Learned estimates of DFT results for real and hypothetical materials (not simulated directly):

ML-r²SCAN+rVV10 with HSE06 band edges gives monolayer SnS on Sb(0001) (remark: this method failed a lab check) an n-SBH of 1.09 eV. ML-r²SCAN+rVV10 with HSE06 band edges gives monolayer MoSi2N4 on Ga(010) (remark: this method failed a lab check) an n-SBH of 0.79 eV. ML-r²SCAN+rVV10 with HSE06 band edges gives monolayer h-BN on PtTe (remark: this method failed a lab check) an n-SBH of 3.58 eV. ML-r²SCAN+rVV10 with HSE06 band edges gives single-layer BiOCl on a Ca2N electrode (remark: this method failed a lab check) an n-SBH of -0.35 eV. ML-r²SCAN+rVV10 with HSE06 band edges predicts that monolayer ZrNCl on As(0001) (remark: this method failed a lab check) has an n-SBH of 0.25 eV. ML-r²SCAN+rVV10 with HSE06 band edges gives single-layer WSSe (Se side down) on a Cu(100) electrode (remark: this method failed a lab check) an n-SBH of 0.86 eV. ML-r²SCAN+rVV10 with HSE06 band edges gives monolayer WSSe (S side down) on Tl(0001) (remark: this method failed a lab check) an n-SBH of 0.21 eV. ML-r²SCAN+rVV10 with HSE06 band edges predicts that single-layer PtTe2 on a Pb(111) electrode (remark: this method failed a lab check) has an n-SBH of 0.62 eV. ML-r²SCAN+rVV10 with HSE06 band edges gives single-layer Sb2Te3 on a W(111) electrode (remark: this method failed a lab check) an n-SBH of -0.12 eV. ML-r²SCAN+rVV10 with HSE06 band edges predicts that single-layer WS2 on an Ag(110) electrode (remark: this method failed a lab check) has an n-SBH of 0.39 eV. ML-r²SCAN+rVV10 with HSE06 band edges predicts that monolayer α-In2Se3 (octahedral In down) on ZrSiS (remark: this method failed a lab check) has an n-SBH of -0.18 eV. ML-r²SCAN+rVV10 with HSE06 band edges gives single-layer PtSe2 on a Tl(0001) electrode (remark: this method failed a lab check) an n-SBH of 0.59 eV. ML-r²SCAN+rVV10 with HSE06 band edges gives monolayer PdS2 on Ag(110) (remark: this method failed a lab check) an n-SBH of 0.44 eV. ML-r²SCAN+rVV10 with HSE06 band edges predicts that monolayer GeS on ZrC(100) (remark: this method failed a lab check) has an n-SBH of 1.21 eV. ML-r²SCAN+rVV10 with HSE06 band edges gives single-layer PtSe2 on an As(0001) electrode (remark: this method failed a lab check) an n-SBH of 0.42 eV. ML-r²SCAN+rVV10 with HSE06 band edges predicts that single-layer SnS on a TaSe2 electrode (remark: this method failed a lab check) has an n-SBH of 1.90 eV. ML-r²SCAN+rVV10 with HSE06 band edges gives single-layer SnS on a V(110) electrode (remark: this method failed a lab check) an n-SBH of 0.94 eV. ML-r²SCAN+rVV10 with HSE06 band edges predicts that single-layer Bi2Te3 on a ZrSiS electrode (remark: this method failed a lab check) has an n-SBH of -0.26 eV. ML-r²SCAN+rVV10 with HSE06 band edges predicts that single-layer ZrSe3 on a TiSe2 electrode (remark: this method failed a lab check) has an n-SBH of 0.81 eV. ML-r²SCAN+rVV10 with HSE06 band edges gives single-layer BiOBr on a TiC(100) electrode (remark: this method failed a lab check) an n-SBH of -0.20 eV. ML-r²SCAN+rVV10 with HSE06 band edges predicts that monolayer SnSe on RuO2(110) (remark: this method failed a lab check) has an n-SBH of 0.99 eV. ML-r²SCAN+rVV10 with HSE06 band edges gives single-layer MoSe2 on a Ni(111) electrode (remark: this method failed a lab check) an n-SBH of 0.82 eV. ML-r²SCAN+rVV10 with HSE06 band edges gives single-layer HfS2 on a Pb(111) electrode (remark: this method failed a lab check) an n-SBH of 0.25 eV. ML-r²SCAN+rVV10 with HSE06 band edges gives single-layer MoS2 on a Pt(111) electrode (remark: this method failed a lab check) an n-SBH of 0.88 eV.